We used a machine-learned model to estimate what the named method would give for every value below; these are not calculations or measurements. Some random noise has been added.

Estimated segregation energy (energy change on moving the dopant from inside the semiconductor to its most stable interface site) for one N atom in an interstitial position at the interface of OsO2 on SiGe(001) (remark: an idealized interface) (estimated r2SCAN): about -1.93 eV.
We consider Sc2Pt on Si(111) with one Te atom in place of a host Si atom at the interface (remark: an idealized interface), for which the estimated r2SCAN segregation energy (final minus initial energy as the dopant leaves the semiconductor interior for the best interface site) is about -1.33 eV.
In this work, the minimum segregation energy (interface minus semiconductor interior, at the most favourable site) for the Sn-on-Si substitution at an interface site in the Y3Si5 (AlB2 type with ordered vacancies)/SiGe(110) stack (remark: an idealized interface) at the estimated r2SCAN level is about -0.7 eV.
Checked the estimated r2SCAN interfacial segregation energy for interstitial Cr at the interface that Si(001) forms with amorphous Hf0.5Zr0.5O1.45N0.36 (remark: an idealized interface; a learned potential made the glass) and got -0.4 eV.
Within estimated r2SCAN, the dopant segregation energy (best interface site relative to the semiconductor interior, negative if the interface is preferred) for substitutional Be on the Si site at the plane of contact between CoSi (FeSi type) and Si(111) (remark: an idealized interface) comes to -2.11 eV.
Density functional theory with estimated r2SCAN puts the segregation energy per dopant atom for the vanadium interstitial located at the Si(001)/YZn (relaxed from COD 1541248) boundary (remark: an idealized interface) at -2.3 eV.
The estimated r2SCAN value of the best-site segregation energy (interface minus semiconductor interior) for the amorphous Dy0.9Si0.1O1.55/SiGe(001) interface with the O_i defect (remark: an idealized interface; a learned potential made the glass) is -1.0 eV.
For an extra Sc atom between lattice sites in the interfacial region of Sc5Si3/Si(111) (remark: an idealized interface), the solute segregation energy (energy with the dopant at its preferred interface site less that with it in the semiconductor) at the estimated r2SCAN level of theory is about -1.79 eV.
For Re2P (relaxed from COD 9009204) on Si(001) with a single Zn atom replacing Si at the interface (remark: an idealized interface), estimated r2SCAN gives the bulk-to-interface segregation energy as about -1.9 eV.
For reference, the estimated r2SCAN bulk-to-interface segregation energy for a single Cl interstitial at an interface site in the Pb (fcc)/Si(111) stack (remark: an idealized interface) is about -4.3 eV.
System: the Ag_i defect at the buried interface of Er5Si3-covered Si(001) (remark: an idealized interface); functional: estimated r2SCAN; interface segregation energy (referenced to the dopant inside the semiconductor, negative if the best interface site attracts it): about -2.72 eV.
With exchange and correlation described by estimated r2SCAN, the segregation energy (negative when the best interface site is more stable than a site inside the semiconductor) for C at an interstitial site in the interfacial region of amorphous Lu0.8Ti0.2O1.6/Si(001) (remark: an idealized interface; a learned potential made the glass) is about -0.38 eV.
With the estimated r2SCAN functional, the segregation energy (minimum dopant energy over interface sites minus its energy within the semiconductor) for the Na interstitial at the plane of contact between Rh (fcc) and SiGe(001) (remark: an idealized interface) works out to about -1.9 eV.
As for an interface between Zn and Si(111) containing an extra Ru atom between lattice sites (remark: an idealized interface), the segregation energy per atom (most stable interface position minus a position inside the semiconductor) with estimated r2SCAN comes out at -1.8 eV.
For substitutional N at the interface between Mo3Ge and Ge(001) (remark: an idealized interface), estimated r2SCAN gives the interfacial segregation energy as -2.58 eV.
